Crystal  Space group  System  Method  Remark  Result
a-GeTe$_2$Se$_2$  -  -  ML-r2SCAN+rVV10  a learned potential made the glass  Young's modulus E 16.5 GPa
Pb$_2$Bi$_2$O$_7$  Fd$\bar{3}$m  -  ML-r²SCAN  -  clamped-ion permittivity ε$_∞$ computed with the r2SCAN functional 7.23
DyZnGeO  R$\bar{3}$m  -  ML-HSE06+D3  -  heat of formation -1.73 eV/atom
Si (111)/FeNi$_3$ interface, with Te segregation  -  -  ML-r2SCAN with HSE06 band edges  this method failed a lab check  n-type SBH 0.38 eV
Cs$_6$Te$_2$S  I4/mmm  -  ML-HSE  -  high-frequency dielectric constant 3.59
amorphous Zr45Y39Hf16 oxide  -  -  ML-r2SCAN+rVV10  a learned potential made the glass  density 6.04 g/cm3
Sb$_2$O$_2$S  P1  -  ML-r²SCAN  -  bulk elastic modulus 19.0 GPa
amorphous iron-yttrium-boron-nitrogen (53 at.% Fe, 6 at.% Y, 14 at.% B and 27 at.% N)  -  -  ML-r²SCAN  a learned potential made the glass  density 6.25 g/cm3
amorphous B$_2$O$_3$/Ge interface  -  -  ML-r2SCAN with hybrid band edges  a learned potential made the glass; this method failed a lab check  CBO (B$_2$O$_3$ − Ge) 4.88 eV
P21/c Ba2TiO4(001) on Fm-3m CsF(100), fit 2  -  -  ML-r2SCAN+rVV10 with HSE06 band edges  -  VBO (Ba$_2$TiO$_4$ − CsF) 2.05 eV
Zr$_6$NpS  P$\bar{1}$  -  ML-r²SCAN  -  heat of formation -0.39 eV/atom
amorphous germanium-silicon-sulfur (42 at.% Ge, 19 at.% Si and 39 at.% S)  -  -  ML-r2SCAN+rVV10  a learned potential made the glass  Young's modulus E 42.4 GPa
RbZnP  P4/nmm  Al at the Zn position ($\mathrm{Al_{Zn}}$)  ML-r2SCAN with HSE06 band edges  further charges may be stable  donor level (0/1+) above E$_v$ 1.39 eV
Nb$_3$In$_4$Ga$_2$Sn$_3$  P$\bar{3}$1c  -  ML-r²SCAN  -  Drude plasma frequency 3.24 eV
a-Zr$_{20.9}$B$_{19.3}$O$_{38.3}$N$_{21.6}$  -  -  ML-r2SCAN+rVV10  a learned potential made the glass  ΔE$_f$ -2.44 eV/atom
Ba$_2$PtZn  R3m  -  ML-r2SCAN+rVV10  -  bulk elastic modulus 20.1 GPa
HfCd$_4$CuO$_7$ (011) surface  P$\bar{1}$  -  ML-r²SCAN  -  surface energy γ 0.98 J m-2
MoAsNO$_6$ (100) surface  Pmc2$_1$  -  ML-r2SCAN+U+rVV10  -  surface energy γ 0.27 J m-2
PtTe bilayer  -  -  ML-r2SCAN+rVV10  this method failed a lab check  work of separation W$_{sep}$ 0.712 J m-2
RbMoO$_3$  Pm$\bar{3}$m  -  ML-r²SCAN  -  Drude plasma frequency 4.70 eV
Sc$_2$V$_4$Zn$_3$N$_3$  C2/c  -  ML-r²SCAN  -  Drude plasma frequency 1.68 eV
a-Li$_{37.3}$B$_{16.9}$Zr$_{4.1}$O$_{20.9}$N$_{20.9}$  -  -  ML-r2SCAN with HSE06's shift  a learned potential made the glass; this method failed a lab check  predicted E$_{Tauc}$ 4.21 eV
Ba$_6$Sr$_9$Zn$_{11}$ (101) surface  C222  -  ML-DFT-LDA  -  surface energy γ 0.53 J m-2
NaMn2H2W3BO11  P-1  -  ML-HSE  -  predicted E$_{gap}$ 2.63 eV
RaSiV2O8  P-3  -  ML-r²SCAN  -  hole effective mass m$_p$* 2.84 m₀
Sr3Bi9Ta7SiO36  P1  -  ML-r²SCAN  -  high-frequency dielectric constant 5.10
Ag$_8$In$_7$AlTe$_8$S$_8$  P1  -  ML-HSEsol  -  heat of formation -0.45 eV/atom
CuTiIn$_3$  Pnma  -  ML-HSE  -  predicted E$_{gap}$ 0.00 eV
Ba$_8$RhPt$_2$  C2/m  -  ML-r²SCAN  -  bulk elastic modulus 12.2 GPa
Cs$_6$NpO$_6$  R$\bar{3}$  -  ML-r²SCAN  -  electron effective mass m* 2.75 m₀
Mg$_2$Al$_3$ZnPd$_3$Pt$_3$  P$\bar{6}$m2  -  ML-r²SCAN  -  Drude plasma frequency 5.68 eV
amorphous Al60Fe40 oxynitride with 9% N  -  -  ML-r2SCAN+rVV10  a learned potential made the glass  Young's modulus E 139 GPa